Machine-learning estimates, not calculations

Cuᵢ–Nb_Si in α-quartz silicon(IV) oxide (space group P3₂21, trigonal) was studied in ML-estimated DFT-HSE06 (remark: shallow levels aren't counted), where its donor level (0/+) above E_v equals 4.39 eV. Li_Al–Ga_Al in α-aluminium oxide (space group R-3c, rhombohedral) was studied in estimated DFT-HSE06 (remark: shallow levels aren't counted), where its double donor level (+/2+) above E_v equals 0.16 eV. Within ML-predicted DFT-HSE06, Re_Si–Al_Si in 3C-carborundum (remark: shallow levels aren't counted) is found to have a donor level (0/+) above E_v of 1.44 eV. Hf on Ga's site next to interstitial H in wurtzite GaN (space group P63mc) was studied in ML-estimated DFT-HSE06 (remark: shallow levels aren't counted), where its transition level (0/2+) above E_v equals 2.1 eV. W_Zr–Ti_Hf in ordered Hf₀.₅Zr₀.₅O₂ (space group Pc, monoclinic) (ordered alloy phase) was studied in ML-estimated DFT-HSE06 (remark: shallow levels aren't counted), where its donor level (0/+) above E_v equals 3.53 eV. Beᵢ–Ti_Hf in baddeleyite-type hafnium dioxide was studied in estimated DFT-HSE06 (remark: shallow levels aren't counted), where its donor level (0/+) above E_v equals 4.53 eV.